Machine-learning estimates:

According to ML-r2SCAN+rVV10, Sc2ZrTe4 [C2/m] has a ρ × λ (best axis) of 76 ×10⁻¹⁶ Ω m².
At the ML-r2SCAN level, La4Ni2Pd [No. 122] shows an absorption cross section per unit volume of a small sphere in water from 700 to 1350 nm of 4.47 μm²/μm³.
At the ML-r2SCAN+rVV10 shifted to the HSE06 gap level, (PH4)2GeCl6 [P21/c] shows a long-wavelength refractive index of 1.78.
According to ML-r2SCAN, Cd3GaP6C12N13 [No. 36] has an αe of 3.12.